Surrogate-model predictions

Crystal	System	Functional	Result
m-HfO2	Ba–Mn complex (Ba_{Hf}–Mn_{i})	surrogate HSE06	complex binding energy (neutral pair from neutral constituents, positive if bound) 4.51 eV
beta-Ga2O3	Mo–vacancy complex (Mo_{Ga}–v_{O})	ML-predicted HSE06	complex binding energy ((Mo_{Ga}-v_{O})^{•} from Mo_{Ga}^{•} + v_{O}^{×}, positive if bound) 0.3 eV